* SrCa2Ni2 (C2/c, #15): ML-r2SCAN meta-GGA (remark: without LO-TO splitting) maximum zone-center phonon frequency (no LO-TO splitting) 223 cm⁻¹
* Fe2ScAl (I4mm, #107): ML-r2SCAN meta-GGA (remark: without LO-TO splitting) maximum zone-center phonon frequency (no LO-TO splitting) 327 cm⁻¹
* AgGaAl4S8 (P-42m, #111): ML-r2SCAN meta-GGA (remark: without LO-TO splitting) maximum zone-center phonon frequency (no LO-TO splitting) 501 cm⁻¹
* Sr3Ni2H2O5 (Immm, #71): ML-r2SCAN meta-GGA (remark: without LO-TO splitting) maximum zone-center phonon frequency (no LO-TO splitting) 2505 cm⁻¹